Estimated by a model fitted to DFT

| Crystal | Symmetry | System | Theory | Remark | Result |
|---|---|---|---|---|---|
| sapphire (aluminium oxide) | - | K interstitial defect complexed with O-site Cl | ML-HSE06 | - | pairing energy (energy released on pairing) for Cl_O (q = +1) + K_i (q = +1) -> (Cl_O-K_i) (q = +2) -0.18 eV |
| 4H-SiC | P63mc | O on C's site next to interstitial Cr | surrogate HSE06 | - | pairing energy (energy released on pairing) for O_C (q = 0) + Cr_i (q = +1) -> (O_C-Cr_i) (q = +1) 1.79 eV |
| HfO2 | Pca21 | S on O's site next to Sr on Hf's site | ML-estimated HSE06 | - | pairing energy (energy released on pairing) for neutral pair from neutral constituents 3.01 eV |
| diamond cubic Si | Fd-3m | Ag on Si's site next to Au on Si's site | surrogate HSE06 | - | pairing energy (energy released on pairing) for Ag_Si (q = 0) + Au_Si (q = +1) -> (Ag_Si-Au_Si) (q = +1) 1.63 eV |
| hafnium zirconate | Pc, no. 7 | O self-interstitial complexed with Zr-site Cd, ordered arrangement of the alloy atoms | surrogate HSE06 | shallow levels aren't counted | trap level E_t − E_v (0/2+) 0.85 eV |